Surrogate-model predictions

[ML-predicted r²SCAN+rVV10] LaScO3(100)–Au(001) interface (remark: this method failed a lab check: a work of adhesion's change between two substrates): interfacial cleavage energy = 1.07 J/m2
[ML-predicted r²SCAN+rVV10] ScPt3(100) grown on PtGe2(110): work of separation (WoS) = 3.2 J/m2
[ML-predicted r²SCAN+rVV10] CeO2(110)–Mo(110) interface (remark: this method failed a lab check: a work of adhesion's change between two substrates): interfacial cleavage energy = 2.27 J/m2
[ML-predicted r²SCAN+rVV10] Tm(10-11) grown on RuAs2(001) (remark: this method failed a lab check: work of separation): work of separation (WoS) = 3.82 J/m2
[ML-predicted r²SCAN+rVV10] ZnSb2O6(101) grown on NaTlO2(10-14): work of separation (WoS) = 0.74 J/m2
[ML-predicted r²SCAN+rVV10] LuS(100) grown on KErS2(10-11) (remark: this method failed a lab check: work of separation): work of separation (WoS) = 0.8 J/m2
[ML-predicted r²SCAN+rVV10] cubic TaN(100) grown on ErSb(100): work of separation (WoS) = 1.59 J/m2
[ML-predicted r²SCAN+rVV10] Na(110) grown on LiZnP(110) (remark: this method failed a lab check: work of separation): work of separation (WoS) = 0.72 J/m2
[ML-predicted r²SCAN+rVV10] Cc Cu2GeS3(010) on Pnma Ca2GeO4(010): work of separation (WoS) = 1.13 J/m2
[ML-predicted r²SCAN+rVV10] HgF2(111) grown on CdO(100): work of separation (WoS) = 1.01 J/m2
[ML-predicted r²SCAN+rVV10] A15 W(110) grown on hexagonal C(0001): work of separation (WoS) = 0.93 J/m2
[ML-predicted r²SCAN+rVV10] Ta2N(10-10) grown on cubic ZnS(110) (remark: this method failed a lab check: work of separation): work of separation (WoS) = 1.91 J/m2